Surrogate-model predictions

estimated r2SCAN+rVV10 gives the 3C-Ag(100)/tetragonal YB<sub>4</sub>(100) interface a work of separation of 1.95 J/m². estimated r2SCAN+rVV10 predicts that the face-centered cubic Au(100)/cubic KCl(100) interface (remark: this method failed a lab check: work of separation) has a work of separation of 0.41 J/m². estimated r2SCAN+rVV10 gives Fd-3m TiW(110) [bcc (110)] on P-4m2 CdZnTe2(100) [zincblende (110)] (remark: this method failed a lab check: work of separation) a work of separation of 2.07 J/m². estimated r2SCAN+rVV10 predicts that the CaF2-type NiSi<sub>2</sub>(110)/orthorhombic P(010) interface (remark: this method failed a lab check: work of separation) has a work of separation of 0.42 J/m². estimated r2SCAN+rVV10 gives the fcc Cu(111)/zinc-blende BN(110) interface (remark: this method failed a lab check: work of separation) a work of separation of 1.18 J/m². estimated r2SCAN+rVV10 predicts that the γ-Li<sub>3</sub>PO<sub>4</sub>(100)/orthorhombic Cu<sub>2</sub>ZnSiS<sub>4</sub>(110) interface has a work of separation of 0.39 J/m². estimated r2SCAN+rVV10 predicts that the tetragonal TaO<sub>2</sub>(110)/rhombohedral RbErO<sub>2</sub>(0001) interface (remark: this method failed a lab check: work of separation) has a work of separation of 0.39 J/m². estimated r2SCAN+rVV10 gives the trigonal Sc<sub>2</sub>C(01-11)/cubic RuSi(100) interface (remark: this method failed a lab check: work of separation) a work of separation of 3.46 J/m². estimated r2SCAN+rVV10 gives Pm-3m VRh3(110) on Pna21 MgSiN2(010) (remark: this method failed a lab check: work of separation) a work of separation of 2.52 J/m². estimated r2SCAN+rVV10 predicts that the hexagonal Ti(0001)/cubic InP(110) interface (remark: this method failed a lab check: work of separation) has a work of separation of 2.84 J/m². estimated r2SCAN+rVV10 gives the cubic ZrMo<sub>2</sub>(100)/α-B<sub>6</sub>O(01-12) interface (remark: this method failed a lab check: work of separation) a work of separation of 4.43 J/m². estimated r2SCAN+rVV10 gives the monoclinic YTaO<sub>4</sub>(010)/cubic BaO(100) interface a work of separation of 0.66 J/m². estimated r2SCAN+rVV10 predicts that I4/m Ga2Te5(100) on R-3m Ba2PCl(01-12) has a work of separation of 0.63 J/m². estimated r2SCAN+rVV10 gives the NiAl(110)/Y<sub>2</sub>SiO<sub>5</sub>(001) (X2 oxyorthosilicate type) interface (remark: this method failed a lab check: a work of adhesion's change between two substrates) a work of separation of 1.08 J/m². estimated r2SCAN+rVV10 predicts that Fd-3m PrPt2(111) on C2/c Pd5B2(100) has a work of separation of 3.36 J/m². estimated r2SCAN+rVV10 gives the tetragonal Co<sub>2</sub>B(101)/orthorhombic BiNbO<sub>4</sub>(110) interface (remark: this method failed a lab check: work of separation) a work of separation of 1.6 J/m². estimated r2SCAN+rVV10 predicts that the Cr(110)/AlN(11−20) (wurtzite type) interface (remark: this method failed its lab check) has a work of separation of 2.6 J/m². estimated r2SCAN+rVV10 gives the orthorhombic RuB<sub>2</sub>(001)/rhombohedral MoS<sub>2</sub>(0001) interface (remark: this method failed a lab check: work of separation) a work of separation of 1.54 J/m². estimated r2SCAN+rVV10 gives the body-centered cubic Nb(110)/tetragonal Pt<sub>2</sub>Si(101) interface a work of separation of 3.84 J/m². estimated r2SCAN+rVV10 gives Fm-3m NbN(100) on Fm-3m Na2O(110) (remark: this method failed a lab check: work of separation) a work of separation of 1.21 J/m². estimated r2SCAN+rVV10 gives the high-temperature hexagonal BaAl<sub>2</sub>O<sub>4</sub>(0001)/hexagonal AlN(10-10) interface a work of separation of 2.85 J/m². estimated r2SCAN+rVV10 gives Fm-3m Rb2O(100) on Pnma CaSc2O4(001) a work of separation of 0.46 J/m². estimated r2SCAN+rVV10 predicts that I41/amd Mo2N(100) on R-3m KYS2(10-14) (remark: this method failed a lab check: work of separation) has a work of separation of 1 J/m². estimated r2SCAN+rVV10 predicts that Y(0001) on MoN-ended MoN(11−20) (δ-MoN structure) (remark: this method has passed no lab check, and failed one on pairs that react) has a work of separation of 3.5 J/m². estimated r2SCAN+rVV10 predicts that the Sr(001)/LiTaO<sub>3</sub>(11−20) (lithium niobate type) interface (remark: this method failed a lab check: a work of adhesion's change between two substrates) has a work of separation of 1.31 J/m². estimated r2SCAN+rVV10 gives the Mo(110)/YTaO<sub>4</sub>(010) (M′-fergusonite type) interface (remark: this method failed a lab check: a work of adhesion's change between two substrates) a work of separation of 1.44 J/m². estimated r2SCAN+rVV10 predicts that the hexagonal NiSb(0001)/rhombohedral KYS<sub>2</sub>(0001) interface (remark: this method failed a lab check: work of separation) has a work of separation of 0.34 J/m². estimated r2SCAN+rVV10 gives R-3m CdCl2(0001) on P3121 AlAsO4(0001) a work of separation of 0.28 J/m². estimated r2SCAN+rVV10 gives P6/mmm YSi2(10-10) on Pnma SrRuO3(010) a work of separation of 3.02 J/m². estimated r2SCAN+rVV10 gives the rock-salt NbN(100)/tetragonal MnIr(110) interface a work of separation of 2.96 J/m². estimated r2SCAN+rVV10 gives the tetragonal NbPd<sub>3</sub>(001)/cubic BaSnO<sub>3</sub>(100) interface (remark: this method failed a lab check: work of separation) a work of separation of 2.76 J/m². estimated r2SCAN+rVV10 predicts that the monoclinic Cu<sub>6</sub>Sn<sub>5</sub>(100)/SiO<sub>2</sub>(100) (I-42d) interface (remark: this method failed a lab check: work of separation) has a work of separation of 1.77 J/m².